{"formula": "Sn3ZrO8", "sg": "P-1", "xc": "ML-r²SCAN", "mean linear thermal expansion at 300 K [ppm/K]": 3.9}
{"formula": "HfPt7", "sg": "Fm-3m", "xc": "ML-r2SCAN, quasi-harmonic to first order", "mean linear thermal expansion at 300 K by r2SCAN [10⁻⁶/K]": 9.1}
{"formula": "Sn(PO4)F", "sg": "C2/c", "xc": "ML-r2SCAN, quasi-harmonic to first order", "mean linear thermal expansion at 300 K by r2SCAN [10⁻⁶/K]": 6.9}
{"formula": "SiBi8PdPt6", "sg": "Pc", "xc": "ML-r²SCAN", "mean linear thermal expansion at 300 K [ppm/K]": 11.3}